formula  symmetry  case  method  result
Na8AlZn4Ga3P4  R-3m  (0001) surface  ML-r²SCAN+rVV10  surface energy per unit area 0.37 J/m^2
Te solute in Pt at 600 K  -  -  ML-r²SCAN  grain boundary segregation free energy -0.75 eV